| compound | symmetry | case | functional | energy of formation [eV] |
|---|---|---|---|---|
| V2Sr10N13 | Pmm2 | neutral N vacancy, N-rich | ML-DFT-r2SCAN | -0.23 |
| Rh<sub>3</sub>Nb | #194 | neutral Rh vacancy, under rhodium-rich conditions | ML-DFT-r2SCAN | 2.66 |
| La3CoWO6S3 | P63/m | neutral O vacancy, O-rich | ML-r2SCANh | 4.74 |
| FeHoO<sub>3</sub> | #62 | neutral O vacancy, under oxygen-rich conditions | ML-r2SCAN+U | 5.00 |
| VTi<sub>3</sub>O<sub>6</sub> | #9 | neutral O vacancy, under oxygen-rich conditions | ML-DFT-r2SCAN | 5.98 |
| Hf<sub>3</sub>B<sub>4</sub> | #71 | neutral Hf vacancy, under hafnium-rich conditions | ML-DFT-r2SCAN | 4.92 |
| CoSmSi | #123 | neutral Sm vacancy, under samarium-rich conditions | ML-DFT-r2SCAN | 3.70 |
| In<sub>2</sub>V<sub>6</sub>Al<sub>4</sub>Mn<sub>3</sub>Ge<sub>3</sub> | #6 | neutral Mn vacancy, under manganese-rich conditions | ML-DFT-r2SCAN | 0.96 |
| Ge<sub>3</sub>Bi<sub>2</sub>Sb<sub>6</sub> | #166 | neutral Bi vacancy, under bismuth-rich conditions | ML-r2SCAN+rVV10 | 0.99 |
| HoMgAgSe<sub>3</sub> | #9 | neutral Ag vacancy, under silver-rich conditions | ML-r2SCAN+rVV10 | 0.75 |
| BaTe<sub>4</sub>Sn<sub>12</sub> | #36 | neutral Sn vacancy, under tin-rich conditions | ML-DFT-r2SCAN | 0.43 |
| SnAl<sub>16</sub>Ge<sub>3</sub>Sb<sub>8</sub>Te<sub>4</sub> | #2 | neutral Te vacancy, under tellurium-rich conditions | ML-r2SCAN+rVV10 | 3.52 |
| MoNb<sub>12</sub>O<sub>33</sub> | #1 | neutral O vacancy, under oxygen-rich conditions | ML-DFT-r2SCAN | 3.63 |
| Y<sub>6</sub>TeO<sub>12</sub> | #148 | neutral O vacancy, under oxygen-rich conditions | ML-DFT-r2SCAN | 3.54 |
| InNaK<sub>2</sub>Sb<sub>2</sub> | #64 | neutral Sb vacancy, under antimony-rich conditions | ML-r2SCAN+rVV10 | 2.43 |
| Pt<sub>3</sub>Nb | #139 | neutral Nb vacancy, under niobium-rich conditions | ML-DFT-r2SCAN | 3.24 |
| LaNa<sub>2</sub>AtO<sub>6</sub> | #54 | neutral O vacancy, under oxygen-rich conditions | ML-DFT-r2SCAN | 1.04 |
| Ra2HfTiO6 | Fm-3m | neutral O vacancy, O-rich | ML-DFT-r2SCAN | 6.19 |
| HgCuTi<sub>2</sub> | #129 | neutral Hg vacancy, under mercury-rich conditions | ML-DFT-r2SCAN | 1.07 |
| C11H13ClN2O2 | P21 | neutral O vacancy, O-rich | ML-DFT-r2SCAN | 2.44 |
| SnMgCa<sub>2</sub>Te<sub>4</sub> | #121 | neutral Te vacancy, under tellurium-rich conditions | ML-r2SCAN+rVV10 | 2.88 |
| Li<sub>4</sub>BiO<sub>4</sub>(OH)<sub>3</sub>·2H<sub>2</sub>O | #2 | neutral Li vacancy, under lithium-rich conditions | ML-DFT-r2SCAN | 5.18 |
| ScAgSe<sub>2</sub> | #19 | neutral Se vacancy, under selenium-rich conditions | ML-r2SCAN+rVV10 | 2.36 |
| CsInHfF6 | P312 | neutral In vacancy, In-rich | ML-DFT-r2SCAN | 1.86 |
| CuBa<sub>2</sub>O<sub>2</sub>Cl | #166 | neutral O vacancy, under oxygen-rich conditions | ML-DFT-r2SCAN | 4.99 |
| La<sub>7</sub>C<sub>3</sub> | #62 | neutral La vacancy, under lanthanum-rich conditions | ML-DFT-r2SCAN | 1.55 |
| W2AlSi | P4mm | neutral Al vacancy, Al-rich | ML-DFT-r2SCAN | 1.80 |
| Pd<sub>6</sub>RhTa | #139 | neutral Ta vacancy, under tantalum-rich conditions | ML-DFT-r2SCAN | 4.03 |
| Ba2Ta2O7 | Cmc21 | neutral O vacancy, O-rich | ML-DFT-r2SCAN | 6.22 |
| InTeS<sub>3</sub>I | #14 | neutral I vacancy, under iodine-rich conditions | ML-r2SCAN+rVV10 | 1.85 |
| BiSrLiS<sub>3</sub> | #11 | neutral S vacancy, under sulfur-rich conditions | ML-DFT-r2SCAN | 2.40 |
| eta-Al<sub>2</sub>NiTi<sub>3</sub>N | - | neutral N vacancy, under nitrogen-rich conditions | ML-DFT-r2SCAN | 4.75 |